Surrogate-model predictions

| crystal | theory | remark | ideal work of separation [J m-2] |
|---|---|---|---|
| cubic PtSn2 (111) on tetragonal FePt (101) | ML-predicted r2SCAN+rVV10 | - | 2.2 |
| orthorhombic ZrPtGe (100) on rhombohedral Ti5Al2C3 (0001) | ML-predicted r2SCAN+rVV10 | - | 4.06 |
| P-3m1 PtSe2(0001) on Fm-3m TaC(100) | ML-predicted r2SCAN+rVV10 | - | 1.06 |
| hexagonal Tc (10-10) on zircon-type ZrSiO4 (110) | ML-predicted r2SCAN+rVV10 | this method failed a lab check: work of separation | 1.14 |